triclinic RbNa2LiCl4 (#2) by ML-r²SCAN+rVV10 shifted to the HSE06 gap => α_dir(589 nm) 0 per μm
Mg2Ti3O8 (P63mc) by ML-r²SCAN shifted to the HSE06 gap => α_dir(589 nm) 0 per μm
CaZr2O5 (Pmmm) by ML-r²SCAN shifted to the HSE06 gap => α_dir(589 nm) 0 per μm
monoclinic FrTl2F8 (#12) by ML-r²SCAN shifted to the HSE06 gap => α_dir(589 nm) 0 per μm
monoclinic MnAlF5 (#15) by ML-r²SCAN+U shifted to the HSE06 gap => α_dir(589 nm) 0 per μm
orthorhombic Ca3SbAs (#64) by ML-r²SCAN+rVV10 shifted to the HSE06 gap => α_dir(589 nm) 9 per μm
triclinic Ag2HgF8 (#2) by ML-r²SCAN shifted to the HSE06 gap => α_dir(589 nm) 0 per μm
rhombohedral Ca2PbCl6 (#166) by ML-r²SCAN+rVV10 shifted to the HSE06 gap => α_dir(589 nm) 0 per μm
C12H8Cl2N2O2 (P21/c) by ML-r²SCAN+rVV10 shifted to the HSE06 gap => α_dir(589 nm) 0 per μm
LaTh2NbO8 (I-42m) by ML-r²SCAN shifted to the HSE06 gap => α_dir(589 nm) 0 per μm
triclinic C18H20CuP6Se14 (#2) by ML-r²SCAN+rVV10 shifted to the HSE06 gap => α_dir(589 nm) 1 per μm
monoclinic BaSn5Te6 (#12) by ML-r²SCAN+rVV10 shifted to the HSE06 gap => α_dir(589 nm) 83 per μm